A fitted model's guesses (not simulated directly):

[ML-r2SCAN] IrO10PdSrY2 (P2/m): cohesive energy Ec = 5.35 eV/atom
[ML-r2SCAN+rVV10] Al5As3S3 (Pmm2), for T = 300 K: lattice thermal conductivity at a grain size of 100 nm = 9.1 W/(m K)